Estimated by a model fitted to DFT

When cubic LaTe(100) covered by rhombohedral Ni3S2(10-11) is calculated with estimated r2SCAN+rVV10, the work of separation per unit area is 1.57 J/m2.
We ran estimated r2SCAN+rVV10 on hexagonal Mo2GaC(0001) covered by L12 TmIn3(100) and found that its work of separation per unit area is 3.54 J/m2.
We ran estimated r2SCAN+rVV10 on face-centered cubic Pd(111) covered by L12 Ni3Si(111) and found that its work of separation per unit area is 4.03 J/m2.
We ran estimated r2SCAN+rVV10 on tetragonal BaS3(100) covered by orthorhombic NiSi(001) (remark: this method failed a lab check: work of separation) and found that its work of separation per unit area is 1.22 J/m2.
We ran estimated r2SCAN+rVV10 on tetragonal YPO4(110) covered by zircon-type TbPO4(110) and found that its work of separation per unit area is 1.28 J/m2.
When Ba(110) on Si3N4(10−10) (β-silicon nitride structure) is calculated with estimated r2SCAN+rVV10 (remark: this method failed its lab check), the interface separation energy is 1.43 J/m2.
We ran estimated r2SCAN+rVV10 on tetragonal Sn(100) covered by hexagonal Zn(10-10) and found that its work of separation per unit area is 0.97 J/m2.
When orthorhombic CaSnO3(001) covered by orthorhombic ScGe(010) is calculated with estimated r2SCAN+rVV10 (remark: this method failed a lab check: work of separation), the work of separation per unit area is 2.56 J/m2.